| compound | symmetry | case | theory | remark | result |
|---|---|---|---|---|---|
| La$_3$S$_4$/diamond (110) | - | - | ML-r²SCAN with HSE06 band edges | this method failed a lab check | n-type Schottky barrier 3.8 eV |
| germanium(II) telluride | R3m | Al substituting for Ge | ML-DD-RSH-CAM | further charges may be stable | charge-state transition level (0/−1) referenced to the VBM 0.3 eV |